{"formula": "Ba₀.₅Pb₀.₅TiO₃–NaSbO₃ heterointerface grown on YInO₃(001)", "xc": "an ML model of a dielectric-dependent hybrid + SOC", "remark": "this method failed a lab check", "valence band step from the second layer to the first layer [eV]": 1.4}
{"formula": "LaScO₃–SrSnO₃ heterointerface grown on NaSbO₃(001)", "xc": "an ML model of a dielectric-dependent hybrid + SOC", "remark": "this method failed a lab check", "valence band step from the second layer to the first layer [eV]": 0.9}
{"formula": "PbHf0.25Ge0.75O3/BiLuO3 on PbZr0.5Hf0.5O3(001)", "xc": "an ML model of a dielectric-dependent hybrid + SOC", "remark": "this method failed a lab check", "valence band step from the second layer to the first layer [eV]": -0.3}
{"formula": "SrZrO₃–PbTiO₃ heterointerface grown on LSAT(001)", "xc": "an ML model of a dielectric-dependent hybrid + SOC", "remark": "this method failed a lab check", "valence band step from the second layer to the first layer [eV]": -1.6}
{"formula": "BaSn₀.₅Ti₀.₅O₃–BaTiO₃ heterointerface grown on KTaO₃(001)", "xc": "an ML model of a dielectric-dependent hybrid + SOC", "remark": "this method failed a lab check", "valence band step from the second layer to the first layer [eV]": -0.5}
{"formula": "PbTiO₃–BiScO₃ heterointerface grown on SrTiO₃(001)", "xc": "an ML model of a dielectric-dependent hybrid + SOC", "remark": "this method failed a lab check", "valence band step from the second layer to the first layer [eV]": 0.2}
{"formula": "β-Al₁.₅In₀.₂₅Ga₀.₂₅O₃–β-Al₀.₇₅In₀.₅Ga₀.₇₅O₃ heterointerface grown on β-Al₀.₇₅Ga₁.₂₅O₃(001)", "xc": "an ML model of a dielectric-dependent hybrid + SOC", "remark": "this method failed a lab check", "valence band step from the second layer to the first layer [eV]": -0.5}
{"formula": "β-Al₀.₅In₀.₂₅Ga₁.₂₅O₃–β-Al₁.₂₅In₀.₅Ga₀.₂₅O₃ heterointerface grown on β-Al₁.₅In₀.₅O₃(001)", "xc": "an ML model of a dielectric-dependent hybrid + SOC", "remark": "this method failed a lab check", "valence band step from the second layer to the first layer [eV]": 0.2}